Estimated by a model fitted to DFT

monoclinic ZrO2, substitutional Hf on the Zr sublattice paired with Sn replacing a Zr atom / surrogate HSE06 / energy gain upon Hf_Zr(0) + Sn_Zr(-2) → Hf_Zr–Sn_Zr(-2): 0.01 eV
wurtzite GaN, 1NN complex of Ni at a site normally held by Ga with Ca occupying one Ga site / estimated HSE06 / binding energy evaluated at the conduction band's bottom: -0.37 eV